These calculated values have been blurred a little, so none is exact

diamond cubic Si, C-S pair (CSi–SSi) | approximate DFT-HSE06 | binding energy (positive if they attract) (C_Si(0) + S_Si(0) → C_Si–S_Si(0)): 1.28 eV
HfO₂ (#29), Si-Y pair (SiHf–YHf) | approximate DFT-HSE06 | transition level above valence band (0/-1): 0.58 eV
alpha-Al₂O₃ (#167), Cl-Zr pair (ClO–ZrAl) | approximate DFT-HSE06 | binding energy (positive if they attract) (Fermi level at the valence band's top): -0.41 eV
cubic diamond (C), Sn-Sn pair (SnC–SnC) | approximate DFT-HSE06 (remark: Sn_C–Sn_C(+1) may not be converged) | binding energy (positive if they attract) (Sn_C(0) + Sn_C(0) + h⁺ → Sn_C–Sn_C(+1)): -2.42 eV
wurtzite AlN, C-Sc pair (CN–ScAl) | approximate DFT-HSE06 (remark: C_N–Sc_Al(+4) may not be converged) | transition level above valence band (+4/+3): 0.46 eV
HfZrO₄ (#7), Sc-vacancy pair (ScHf–VO), an ordered alloy | approximate DFT-HSE06 | binding energy (positive if they attract) (Fermi level at mid-gap): 1.29 eV
B1 MgO, Al-vacancy pair (AlMg–VO) | approximate DFT-HSE06 | transition level above valence band (+2/+1): 3.37 eV
wurtzite GaN (#186), Fe-P pair (FeGa–PN) | approximate DFT-HSE06 | binding energy (positive if they attract) (Fermi level at the valence band's top): 0.64 eV